Estimates for ideal, clean interfaces

Crystal & Theory & Remark & Ideal work of separation [J/m^2] \\
\hline
Ta3Al2C(100) deposited on cubic NbN(100) & ML-estimated r2SCAN+rVV10 & - & 3.68 \\
hexagonal NbN(10-10) deposited on ZrCoBi(110) & ML-estimated r2SCAN+rVV10 & this method failed a lab check: work of separation & 2.33 \\
ZnAl2S4(110) deposited on AgBr(110) & ML-estimated r2SCAN+rVV10 & - & 0.63 \\
Fddd TiGe2(111) on P21/c SrNb2O6(011) & ML-estimated r2SCAN+rVV10 & this method failed a lab check: work of separation & 0.72 \\
Mo2N(001) deposited on AlO2H(100) & ML-estimated r2SCAN+rVV10 & this method failed a lab check: work of separation & 1.04 \\
FeRh(110) deposited on Ti2N(110) & ML-estimated r2SCAN+rVV10 & - & 3.8 \\
Ta(100) deposited on trigonal La2O3(0001) & ML-estimated r2SCAN+rVV10 & this method failed a lab check: work of separation & 2.12 \\
Ni(001) on a Ta-terminated tungsten carbide-structured TaN(0001) substrate & ML-estimated r2SCAN+rVV10 & this method has passed no lab check, and failed one on pairs that react & 6.16 \\
TiGe2(111) deposited on SrSn(001) & ML-estimated r2SCAN+rVV10 & - & 1.21 \\
TlInTe2(110) deposited on LiF(100) & ML-estimated r2SCAN+rVV10 & - & 0.12 \\
RbSmO2(0001) deposited on BeSe(111)A & ML-estimated r2SCAN+rVV10 & - & 0.45 \\
CuMnAs(100) deposited on Ca2AsI(0001) & ML-estimated r2SCAN+rVV10 & this method failed a lab check: work of separation & 0.49 \\
P6/mmm LaZn5(10-10) on P-3m1 HfSe2(0001) & ML-estimated r2SCAN+rVV10 & this method failed a lab check: work of separation & 1.13 \\
Sm(0001) deposited on AuSn4(001) & ML-estimated r2SCAN+rVV10 & - & 2.41 \\
WC(10-10) deposited on cubic CdSe(100) & ML-estimated r2SCAN+rVV10 & this method failed a lab check: work of separation & 1.2 \\
RuAl(110) on a rutile-structured SiO2(100) substrate & ML-estimated r2SCAN+rVV10 & this method failed a lab check: a work of adhesion's change between two substrates & 0.5 \\
P63/mmc NiAs(10-11) on P-3m1 PtS2(0001) & ML-estimated r2SCAN+rVV10 & this method failed a lab check: work of separation & 1.04 \\
InBi(001) deposited on NaH(100) & ML-estimated r2SCAN+rVV10 & this method failed a lab check: work of separation & 0.31 \\
Hf5Te4(100) deposited on BiOF(001) & ML-estimated r2SCAN+rVV10 & this method failed a lab check: work of separation & 0.66 \\
P4/mbm V3B2(100) on P-3m1 La2O2S(0001) & ML-estimated r2SCAN+rVV10 & this method failed a lab check: work of separation & 1.71 \\
Pm-3m BaZrO3(100) on Fm-3m SrF2(110) & ML-estimated r2SCAN+rVV10 & - & 1.01 \\
YSi(010) deposited on WN(10-10) & ML-estimated r2SCAN+rVV10 & - & 2.37 \\
wurtzite CuI(0001)B deposited on Li3P(0001) & ML-estimated r2SCAN+rVV10 & - & 0.29 \\
NiAl(111) deposited on BAs(111)B & ML-estimated r2SCAN+rVV10 & this method failed a lab check: work of separation & 3.18 \\